Estimates, from a fitted model

For each compound: ML-estimated linear thermal expansion coefficient [10⁻⁶/K]; ML-estimated Debye temperature [K]
Ru1.31V0.69 9 420
BaSGeO5 12 350
SeTiMo 10 370
ordered Rb1.5Li0.5MoO4 33 230
CaFe2Al 15 370
As4Hf3 10 290
Zr0.15Ti0.85Zn2O4 11 500
Y7Si6HO23 6.1 570